Estimated by a model fitted to DFT

Task: estimate the ML-r²SCAN+rVV10 result for the bcc W(110)/orthorhombic ZrGeTe4(010) interface (remark: this method failed a lab check: work of separation).
Answer: separation work 1.78 J/m²

Q: What does ML-r²SCAN+rVV10 give for the hexagonal TaB2(0001)/cubic GaAs(111)B interface (remark: this method failed a lab check: work of separation)?
A: The separation work is 3.45 J/m².

Q: What does ML-r²SCAN+rVV10 give for the marcasite-type OsSb2(010)/hexagonal AlN(10-10) interface?
A: The separation work is 1.27 J/m².

Q: What does ML-r²SCAN+rVV10 give for the TiSi2(010) [Fddd]/orthorhombic TlAgTe(001) interface (remark: this method failed a lab check: work of separation)?
A: The separation work is 1.43 J/m².

Task: estimate the ML-r²SCAN+rVV10 result for the rock-salt GdSb(100)/orthorhombic ThS2(100) interface (remark: this method failed a lab check: work of separation).
Answer: separation work 1.26 J/m²

Task: estimate the ML-r²SCAN+rVV10 result for the cubic HfW2(111)/trigonal Ge2As2Te5(0001) interface (remark: this method failed a lab check: work of separation).
Answer: separation work 2.67 J/m²

Task: estimate the ML-r²SCAN+rVV10 result for the cubic HfRu(100)/monoclinic Co2Al9(001) interface.
Answer: separation work 5.79 J/m²

Q: What does ML-r²SCAN+rVV10 give for the fcc Ni(100)/monoclinic Nb2Se3(10-1) interface?
A: The separation work is 1.92 J/m².

Task: estimate the ML-r²SCAN+rVV10 result for the orthorhombic Co2Si(100)/orthorhombic Ca2Si(001) interface (remark: this method failed a lab check: work of separation).
Answer: separation work 2.65 J/m²

Q: What does ML-r²SCAN+rVV10 give for Fd-3m PrPt2(111) on R-3 La4Ti3O12(01-12) (remark: this method failed a lab check: work of separation)?
A: The separation work is 2.34 J/m².

Q: What does ML-r²SCAN+rVV10 give for the cubic ZrRh3(100)/orthorhombic CaAg(001) interface?
A: The separation work is 2.96 J/m².

Q: What does ML-r²SCAN+rVV10 give for Si-terminated Ti3SiC2(0001) (312 MAX structure) covered by Tl(0001) (remark: this method has passed no lab check, and failed one on pairs that react)?
A: The ideal work of separation (W_sep) is 1.31 J/m².

Q: What does ML-r²SCAN+rVV10 give for the trigonal Sc2C(10-10)/tetragonal AlInAs2(112) [zincblende (110)] interface (remark: this method failed a lab check: work of separation)?
A: The separation work is 2.19 J/m².

Q: What does ML-r²SCAN+rVV10 give for the orthorhombic ZrGe2(010)/fcc Co(100) interface?
A: The separation work is 3.67 J/m².

Q: What does ML-r²SCAN+rVV10 give for the CsCl-type YbIn(111)/hexagonal BN(0001) interface (remark: this method failed a lab check: work of separation)?
A: The separation work is 0.48 J/m².

Q: What does ML-r²SCAN+rVV10 give for the hexagonal Hf2S(10-12)/monoclinic ScTaO4(11-1) interface (remark: this method failed a lab check: work of separation)?
A: The separation work is 2.32 J/m².

Task: estimate the ML-r²SCAN+rVV10 result for the WC-type MoP(10-10)/orthorhombic Co2Si(101) interface.
Answer: separation work 3.95 J/m²

Task: estimate the ML-r²SCAN+rVV10 result for P6/mmm NbAu2(10-10) on R-3m Bi2Se3(0001) (remark: this method failed a lab check: work of separation).
Answer: separation work 2 J/m²

Q: What does ML-r²SCAN+rVV10 give for the rock-salt InTe(111)/fcc Pd(110) interface?
A: The separation work is 2.92 J/m².

Task: estimate the ML-r²SCAN+rVV10 result for the tetragonal CoSn2(100)/cubic AlP(110) interface (remark: this method failed a lab check: work of separation).
Answer: separation work 0.78 J/m²

Task: estimate the ML-r²SCAN+rVV10 result for Fm-3m BaO(100) on Fm-3m Li2O(111).
Answer: separation work 0.65 J/m²

Task: estimate the ML-r²SCAN+rVV10 result for the D03 LaMg3(100)/orthorhombic Ir3Si4(100) interface.
Answer: separation work 2.88 J/m²

Task: estimate the ML-r²SCAN+rVV10 result for the rock-salt InTe(111)/α-Ti3SiC2(0001) interface.
Answer: separation work 2.85 J/m²

Q: What does ML-r²SCAN+rVV10 give for Pnnm RuSb2(010) on P-1 Ca2V2O7(101)?
A: The separation work is 0.58 J/m².

Task: estimate the ML-r²SCAN+rVV10 result for the hexagonal AuSn(10-11)/α-V3S(110) interface.
Answer: separation work 2.26 J/m²

Task: estimate the ML-r²SCAN+rVV10 result for P-62m TaN(10-10) on R-3m CaCN2(11-20) (remark: this method failed a lab check: work of separation).
Answer: separation work 1.62 J/m²

Task: estimate the ML-r²SCAN+rVV10 result for the hexagonal CdSe(10-10)/pyrite-type RuTe2(100) interface.
Answer: separation work 0.52 J/m²

Q: What does ML-r²SCAN+rVV10 give for C2/m TaSb2(001) on Pbcn V2C(010)?
A: The separation work is 4.34 J/m².

Task: estimate the ML-r²SCAN+rVV10 result for Pmn21 AgCu2PS4(010) on Cmcm CaPtO3(010).
Answer: separation work 0.91 J/m²

Task: estimate the ML-r²SCAN+rVV10 result for the hexagonal Co(0001)/orthorhombic Co2Si(101) interface.
Answer: separation work 4.55 J/m²

Task: estimate the ML-r²SCAN+rVV10 result for Pm-3m Ti3AlN(110) on Pm-3n V3Sn(100).
Answer: separation work 4.26 J/m²

Q: What does ML-r²SCAN+rVV10 give for Pm-3m BaSnO3(110) on Fm-3m Cs2PbCl6(110)?
A: The separation work is 0.6 J/m².